HfSnS3 (P21/m, no. 11)
functional: ML-HSE06 hybrid DFT
predicted electronic band gap: 1.02 eV

Lu2Cr6GeN9 (R-3, no. 148)
functional: ML-HSE06 hybrid DFT
predicted electronic band gap: 2.15 eV

ZrTi2Pt4As4 (I-42m)
functional: ML-GW (G0W0 from r2SCAN)
predicted electronic band gap: 1.14 eV

Sr4Zn2Cd3O8Se2 (P4/mmm, no. 123)
functional: ML-HSE06 hybrid DFT
predicted electronic band gap: 0.25 eV

Ge2TeO (R3m, no. 160)
functional: ML-HSE06 hybrid DFT
predicted electronic band gap: 0.67 eV

Sc3Se5 (C2/m)
functional: ML-HSE06 hybrid DFT
predicted electronic band gap: 1.07 eV

AlVAsO6 (P42nm)
functional: ML-HSE06 hybrid DFT
predicted electronic band gap: 3.01 eV

Cs2CuPdCl6 (I4/mmm)
functional: ML-HSE06 hybrid DFT
predicted electronic band gap: 1.73 eV

C10H16CaCrO10 (P-1, no. 2)
functional: ML-HSE06 hybrid DFT
predicted electronic band gap: 3.84 eV

Ac4Cu3MnO12 (Im-3m, no. 229)
functional: ML-HSE06 hybrid DFT
predicted electronic band gap: 0.00 eV

Cu2Si2Sn4O9 (Immm, no. 71)
functional: ML-G0W0 with spin-orbit coupling
predicted electronic band gap: 2.29 eV

Rb2GeOSeU (C2/m, no. 12)
functional: ML-HSE06 hybrid DFT
predicted electronic band gap: 0.52 eV

CaZn3O4 (Pm-3m, no. 221)
functional: ML-DD-r2SCANH with spin-orbit coupling
predicted electronic band gap: 3.21 eV

In2BN15O42 (P-1, no. 2)
functional: ML-DD-RSH-CAM with spin-orbit coupling
predicted electronic band gap: 7.89 eV

LaSbSiO6 (P312)
functional: ML-GW (G0W0 from r2SCAN)
predicted electronic band gap: 6.77 eV

Cu2ZnSiTeS3 (Cm, no. 8)
functional: ML-HSE06 hybrid DFT
predicted electronic band gap: 1.85 eV

Na5Hg2In5(SO4)12 (P2/m, no. 10)
functional: ML-GW (G0W0 from r2SCAN)
predicted electronic band gap: 6.11 eV

CuTa3O8 (P-62m)
functional: ML-DD-r2SCANH with spin-orbit coupling
predicted electronic band gap: 2.60 eV

K2Pb3O4 (R-3m)
functional: ML-HSE06 hybrid DFT
predicted electronic band gap: 2.19 eV

Na3LiHf2Ga4Te6S6 (Pm)
functional: ML-HSE06 hybrid DFT
predicted electronic band gap: 1.38 eV

Ca5Ni5Bi6F2 (P3m1, no. 156)
functional: ML-DD-r2SCANH
predicted electronic band gap: 0.22 eV

Fr2SiTe3 (Cm, no. 8)
functional: ML-HSE06 hybrid DFT
predicted electronic band gap: 2.00 eV

C14H11GdN2O11 (P-1, no. 2)
functional: ML-HSE06 hybrid DFT
predicted electronic band gap: 3.79 eV

Tl2TiCl5F (I4mm, no. 107)
functional: ML-DD-RSH-CAM with spin-orbit coupling
predicted electronic band gap: 3.94 eV

Cs3Tl3PbBr8 (R-3m, no. 166)
functional: ML-HSE06 hybrid DFT
predicted electronic band gap: 4.03 eV

Mg2TiPoO6 (P21, no. 4)
functional: ML-GW (G0W0 from r2SCAN)
predicted electronic band gap: 4.57 eV

Ca2MgNpCdSn2O11 (P4/mmm, no. 123)
functional: ML-HSE06 hybrid DFT
predicted electronic band gap: 3.36 eV

Be3Al8Si5C2N14 (I-42m)
functional: ML-HSE06 hybrid DFT
predicted electronic band gap: 3.84 eV

Ba3CaSn2O6 (P-3m1, no. 164)
functional: ML-GW (G0W0 from r2SCAN)
predicted electronic band gap: 3.36 eV

Na4TaVO6 (Pca21, no. 29)
functional: ML-HSE06 hybrid DFT
predicted electronic band gap: 2.97 eV

Cd15Co2Sc2Ti6O35 (P-1, no. 2)
functional: ML-HSE06 hybrid DFT
predicted electronic band gap: 1.89 eV

CaZn4Fe3O8 (Fdd2, no. 43)
functional: ML-HSE06 hybrid DFT
predicted electronic band gap: 1.44 eV